SrTeP (space group P213, cubic) by ML-r2SCAN meta-GGA => ε_elec from r2SCAN 7.48
Ag3Al3GeSe8 (space group P-4, tetragonal) by ML-r²SCAN and r²SCAN+rVV10 => high-frequency relative permittivity 6.56
lanthanum oxytelluride (space group P-3m1, trigonal) by ML-HSE06 hybrid DFT => high-frequency relative permittivity 5.61
Sr3Al2O6 (space group I4/mmm) by ML-HSE06 hybrid DFT => high-frequency relative permittivity 3.29
ZnScRhO4 (space group C2/m, monoclinic) by ML-r2SCAN meta-GGA => high-frequency relative permittivity 5.52
SrGaOCl3 (space group P21/c, monoclinic) by ML-HSE06 hybrid DFT => high-frequency relative permittivity 2.84
AgCuCdSnS4 (space group I-4, tetragonal) by ML-r2SCAN meta-GGA => ε_elec from r2SCAN 8.7
Ca2Ti2ZnPb2O10 (space group Pnma, orthorhombic) by ML-r2SCAN meta-GGA => ε_elec from r2SCAN 5.81